Surrogate-model predictions

Crystal	Space group	Case	Method	Result
wurtzite AlN	P63mc	first-neighbour pair formed by Zn occupying one Al site and Zn substituting for Al	estimated HSE06	binding energy of the pair in charge state 0 0.17 eV
bulk 2H-MoS2	-	single S vacancy immediately neighbouring a single Li interstitial	surrogate HSE06	binding energy associated with v_S(-2) + Li_i(+1) → v_S–Li_i(-1) 1.3 eV
4H-SiC	-	Pt on C's site next to interstitial Na	ML-predicted HSE06	energy lowering upon pairing, Pt_C(0) + Na_i(+1) → Pt_C–Na_i(+1) 0.55 eV
monoclinic ZrO2	-	F_i interstitial beside an indium atom occupying a zirconium site	surrogate HSE06	charge-neutral pair binding energy 1.46 eV
beta-Ga2O3	C2/m	substitutional Na on the Ga site immediately neighbouring Fe at a site normally held by Ga	ML-predicted HSE06	binding energy (positive if they attract) (between neutral defects) 0.47 eV
HfZrO4	Pc	complex of substitutional Sr on the Hf sublattice and a Co interstitial, an ordered alloy	surrogate HSE06	association energy for Sr_Hf(-2) + Co_i(+2) → Sr_Hf–Co_i(0) 0.96 eV
diamond cubic Si	Fd-3m	N on Si's site next to interstitial Si	surrogate HSE06	binding energy associated with N_Si(-1) + Si_i(0) → N_Si–Si_i(-1) 3.81 eV
zinc-blende GaAs	F-43m	Lu on Ga's site next to Nb on Ga's site	surrogate HSE06	neutral binding energy 0.11 eV